A fitted model's guesses for possibly hypothetical materials (not first-principles results):

| compound | symmetry | method | 650 nm reflectance [%] |
|---|---|---|---|
| rhombohedral Ca2Na2O11Ta8Ti4 | R-3m, #166 | ML-r²SCAN | 43.3 |
| Zr2Cu3Zn4 | Fmmm | ML-r²SCAN | 61.7 |
| orthorhombic Ir7MgO13 | Amm2, #38 | ML-r²SCAN | 23.3 |
| tetragonal Al4CaPd2 | P42/mnm, #136 | ML-r²SCAN | 65.4 |
| tetragonal AgPt3 | I4/mmm, #139 | ML-r²SCAN | 72.5 |
| Ti2Si3SbTe4Se2 | P4/mmm | ML-r²SCAN | 45.7 |
| monoclinic Pd3TiZn | C2/m, #12 | ML-r²SCAN | 56.2 |
| monoclinic GaLa3O3 | C2/m, #12 | ML-r²SCAN | 37.0 |
| orthorhombic Bi2Pd5Sr | Immm, #71 | ML-r²SCAN | 57.0 |
| YVSn | P4/nmm | ML-r²SCAN | 47.8 |
| tetragonal BaO4Pt2 | P42/mmc, #131 | ML-r²SCAN | 22.9 |
| hexagonal CaPt6Te6 | P-6, #174 | ML-r²SCAN+rVV10 | 50.6 |
| tetragonal Hf5Sb3 | I4/mcm, #140 | ML-r²SCAN | 50.8 |
| monoclinic Cu3La8Rh3Sc | P21, #4 | ML-r²SCAN | 58.1 |
| tetragonal Ga12Mg11Si3Zr4 | P4/mmm, #123 | ML-r²SCAN | 62.0 |
| orthorhombic Co2CuNb3 | Fmm2, #42 | ML-r²SCAN | 61.8 |
| rhombohedral Ga8In6Sn | R-3, #148 | ML-r²SCAN | 83.9 |
| TaCuAu4 | P4/mmm | ML-r²SCAN | 70.5 |
| rhombohedral In2Mg3 | R-3m, #166 | ML-r²SCAN | 84.6 |
| Ag4SnCu | Cmmm | ML-r²SCAN | 71.8 |
| Sr2Zr2AlCu20Ag8 | P2/m | ML-r²SCAN | 68.1 |
| monoclinic Al2CuPd4Y | P21/m, #11 | ML-r²SCAN | 61.2 |
| tetragonal CaGaIrSc | P4mm, #99 | ML-r²SCAN | 59.3 |
| YCuIrCr2 | Pm | ML-r²SCAN | 55.2 |